Estimates, from a fitted model

Columns: ML-estimated Vickers hardness [HV]; ML-estimated formation enthalpy per atom [eV/atom]; ML-estimated highest zone-center phonon frequency [THz]; ML-estimated incompressibility [gigapascals]
Mg2Se11 110 -0.41 9.03 21
Ti0.26Hf0.296P0.074Zr0.37NiSn 707 -0.68 8.77 130
HBrO3 180 -0.25 52.8 17
SiAu3 310 -0.03 7.75 130
Nd1.4Ca3.6Ge4 370 -0.78 7.40 57
LaSiIr2 717 -0.92 10.9 150
C0.98B0.02 9000 -0.01 43.3 390
Ho4B14Ir (space group P4/mnc, no. 128) 2100 -0.64 31.4 190
Ba4NaCd6SbAs6 240 -0.76 5.82 44
GdB2 1200 -0.66 19.2 150
SCl4 50 -0.30 16.0 7.4
PdTiSc 410 -0.60 8.05 110
Y3AgSnS7 410 -1.64 11.7 66
HfBe12 1300 -0.18 26.0 130
Mo5AgB2 1200 -0.17 17.1 250
HfZrMoC3 2200 -0.78 20.5 260
CoTl2 170 0.22 5.46 58
SrMg(CO3)2 380 -2.43 44.1 80
SrLaTlSe3 150 -1.79 5.29 35
Tb2ErIn6 190 -0.57 5.33 63
GdTi2 (space group Fd-3m, no. 227) 210 -0.05 6.52 72
MnRh3B0.8C0.2 688 -0.34 17.2 230
Cu2AlCo 430 -0.21 9.98 150
OsSi2 1400 -0.39 15.2 220